Estimated by a model fitted to DFT

P4/mmm NbRu(111) on F-43m InP(110) by ML-estimated r²SCAN+rVV10 (remark: this method failed a lab check: work of separation) → work of separation 2.85 J/m²
film of tin(100) on beryllium aluminate (100) by ML-estimated r²SCAN+rVV10 (remark: this method failed a lab check: a work of adhesion's change between two substrates) → work of separation 0.94 J/m²
P-43m copper vanadium selenide (100) covered by I4/mmm Ca2ZnN2(001) by ML-estimated r²SCAN+rVV10 → work of separation 1.14 J/m²
R-3m RbLaO2(10-14) covered by P4_2/n Zr3Si(100) by ML-estimated r²SCAN+rVV10 (remark: this method failed a lab check: work of separation) → work of separation 1.4 J/m²
Fm-3m platinum(111) covered by Cmce gallium(001) by ML-estimated r²SCAN+rVV10 → work of separation 3.68 J/m²
P-3m1 Ti2O(0001) on P4/nmm PbBrF(001) by ML-estimated r²SCAN+rVV10 (remark: this method failed a lab check: work of separation) → work of separation 1.57 J/m²
F-43m YNiBi(100) covered by I4/mmm indium(110) by ML-estimated r²SCAN+rVV10 (remark: this method failed a lab check: work of separation) → work of separation 1.55 J/m²
Fm-3m sodium sulfide (111) covered by Fm-3m yttrium phosphide (100) by ML-estimated r²SCAN+rVV10 (remark: this method failed a lab check: work of separation) → work of separation 0.45 J/m²
R-3 In6WO12(0001) covered by Pm-3m trinickel silicide (111) by ML-estimated r²SCAN+rVV10 (remark: this method failed a lab check: work of separation) → work of separation 1.3 J/m²
I4/m Zr5Te4(100) on Im-3m Fe(100) by ML-estimated r²SCAN+rVV10 → work of separation 1.94 J/m²
F-43m niobium iron antimonide (110) covered by P6_3/m Nb3Te4(10-10) by ML-estimated r²SCAN+rVV10 (remark: this method failed a lab check: work of separation) → work of separation 1.63 J/m²
Fm-3m lithium sulfide (110) covered by Imma Ca3GeO(121) by ML-estimated r²SCAN+rVV10 → work of separation 0.75 J/m²
Fm-3m lead selenide (110) covered by P4mm lead titanate (100) by ML-estimated r²SCAN+rVV10 → work of separation 0.65 J/m²
Immm Nb3B4(001) covered by Fm-3m thorium mononitride (111) by ML-estimated r²SCAN+rVV10 → work of separation 3.38 J/m²
4H silicon carbide (0001)B covered by P6_3/mmc cadmium(0001) by ML-estimated r²SCAN+rVV10 (remark: this method failed a lab check: work of separation) → work of separation 2.11 J/m²
Pm-3m niobium monoxide (110) covered by I4/mcm diiron boride (101) by ML-estimated r²SCAN+rVV10 → work of separation 2.35 J/m²
F-43m zinc sulfide (110) covered by Pnma Ir2Si(100) by ML-estimated r²SCAN+rVV10 (remark: this method failed a lab check: work of separation) → work of separation 1.84 J/m²
R-3m bismuth selenide (0001) covered by P6_3/mmc nickel arsenide (10-10) by ML-estimated r²SCAN+rVV10 (remark: this method failed a lab check: work of separation) → work of separation 0.3 J/m²
P-421c Pd4S(100) on Fd-3m CoCr2O4(111) by ML-estimated r²SCAN+rVV10 (remark: this method failed a lab check: work of separation) → work of separation 1.92 J/m²
Im-3m Ir3Ge7(110) on Pm-3m LuPd(110) by ML-estimated r²SCAN+rVV10 → work of separation 3.02 J/m²
P4/mmm platinum manganese (101) covered by R-3m diyttrium carbide (0001) by ML-estimated r²SCAN+rVV10 → work of separation 3.01 J/m²
film of potassium(110) on tungsten disilicide (110) by ML-estimated r²SCAN+rVV10 (remark: this method has passed no lab check, and failed one on pairs that react) → work of separation 1.03 J/m²
Im-3m vanadium(110) covered by Fd-3m YIr2(110) by ML-estimated r²SCAN+rVV10 → work of separation 5.25 J/m²
I4_1/a strontium molybdate (001) covered by P6_3/mmc PtSb(10-10) by ML-estimated r²SCAN+rVV10 (remark: this method failed a lab check: work of separation) → work of separation 0.28 J/m²
Pm-3m VRh3(100) covered by P2_1/c Pd7Se2(10-1) by ML-estimated r²SCAN+rVV10 → work of separation 4.36 J/m²
I-42d CuBSe2(110) covered by Pm-3n Mo3Ge(100) by ML-estimated r²SCAN+rVV10 (remark: this method failed a lab check: work of separation) → work of separation 2.23 J/m²
Pm-3n Mo3Ga(100) covered by Cmcm titanium disilicide (010) by ML-estimated r²SCAN+rVV10 → work of separation 4.78 J/m²
P6_3mc gallium nitride (0001)B covered by P6_3/mmc tungsten diselenide (0001) by ML-estimated r²SCAN+rVV10 → work of separation 0.51 J/m²
Cmcm ZrSi2(001) on Pnma CaTiO3(001) by ML-estimated r²SCAN+rVV10 (remark: this method failed a lab check: work of separation) → work of separation 1.29 J/m²
F-43m ScAuSn(100) covered by Pm-3m niobium monoxide (100) by ML-estimated r²SCAN+rVV10 (remark: this method failed a lab check: work of separation) → work of separation 2.27 J/m²
Pnnm PtGe2(110) on I4/mcm Ba3TiS5(001) by ML-estimated r²SCAN+rVV10 (remark: this method failed a lab check: work of separation) → work of separation 0.95 J/m²
I4/mmm NbGa3(001) covered by P-31m ditantalum nitride (0001) by ML-estimated r²SCAN+rVV10 → work of separation 4.8 J/m²